compound; symmetry; system; method; remark; result
Re8OsCu; P-3m1, No. 164; -; ML-r2SCAN; -; modulus of rigidity 175 GPa
double-layer GaSiS3; -; -; ML-r2SCAN+rVV10; this method failed a lab check; work of separation 0.248 J/m²
TaV2P; Cmcm; (001) surface; ML-r2SCAN; -; r²SCAN ΔE_ads(H) -1.27 eV
glassy Ti0.41Hf0.38Zr0.11Y0.1O1.62N0.22; -; -; ML-r2SCAN+rVV10; a learned potential made the glass; energy of formation ΔE_f -3.34 eV atom⁻¹